Approximate values: calculated results with some random noise added.

The entry for a (11-22) grain boundary in Ru with C in hole 2 and C in hole 3 records the approximate DFT-r2SCAN E_seg per defect as about -1.19 eV.
The peak energy of the highest guest-atom jump for oxygen-vacancy-assisted migration of oxygen-site carbon in hexagonal La₂O₃ (neutral), according to approximate DFT-r2SCAN, is 1.0 eV.
The dopant segregation energy referenced to the bulk that approximate r2SCAN (VASP, relaxed, k points: 4) assigns to As for Si in plane 1 (site 3, with 4 Ti and 2 Si as neighbours) at a contact of amorphous Ti0.50Si0.50 on Si, sample 7 is -1.28 eV.
At the approximate DFT-r2SCAN level, the upper limit of the migration energy within the (2 0 1̄) plane for magnesium diffusing interstitially in θ-Al₂O₃ (+2 charge state) is about 1.25 eV.
The energy change on moving from the main interface site to an interstitial site in the bulk of silicon for the copper interstitial defect at the interface formed by Si₀.₅Ge₀.₅ on the (110) face of silicon (impurity sheet density 1.19×10¹⁴ cm⁻²) (remark: the alloy is an ordered stand-in), according to approximate DFT-HSE06, is about 0.04 eV.
Density functional theory with approximate HSE06 + spin-orbit coupling puts the dopant segregation energy referenced to the bulk for the arsenic impurity occupying silicon site 4 in plane 4, surrounded by 4 Si, at an amorphous Ti₀.₅₀Si₀.₅₀ contact on silicon (sample 26) at -0.46 eV.
For the energy of segregation to the interface from within GaSb of Mg replacing Ga at the interface between InAs and the GaSb(001) substrate (impurity sheet density 1.33×10¹⁴ cm⁻²), approximate DFT-HSE06 yields -0.1 eV.
For an interfacial Sn_Ge or Sn_Si defect in the Si₀.₅Ge₀.₅/Si(110) heterostructure (impurity sheet density 1.19×10¹⁴ cm⁻²) (remark: the alloy is an ordered stand-in), the approximate DFT-r2SCAN site energy when replacing silicon in the interior of Si₀.₅Ge₀.₅, with the main interface site taken as zero is about 0.03 eV.
With the approximate PBE0 functional, the trap level E_t − E_v (2+/1+) for a vacant oxygen site in o-HfO₂ (Pca2₁) works out to 3.61 eV.
Estimated E_seg per defect for the Σ5(100) twist GB of Cu with its roomy lattice site vacant (approximate DFT-r2SCAN): about -0.21 eV.
The approximate DFT-r2SCAN number for the energy of segregation to the interface from within Si₀.₇₅Ge₀.₂₅ of the Si/Si₀.₇₅Ge₀.₂₅(001) heterostructure with Mg replacing an interfacial Ge or Si atom (impurity sheet density 0.83×10¹⁴ cm⁻²) (remark: the alloy is an ordered stand-in) is about 0.01 eV.
The approximate DFT-r2SCAN data give the E_bind ((Te_Si-Siᵢ) (q = 0) from Te_Si (q = 0) + Siᵢ (q = 0), positive if bound) for the complex formed by the silicon self-interstitial and a substitutional tellurium dopant in diamond cubic Si (Fd3̄m) (remark: the host may rearrange around Te_Si–Si_i(0)) as about 1.7 eV.
The approximate r2SCAN (Ansatz) number for the E_seg per defect of a Σ = 5 (310) boundary in cobalt containing silicon in interstitial void 1 is about -0.69 eV.
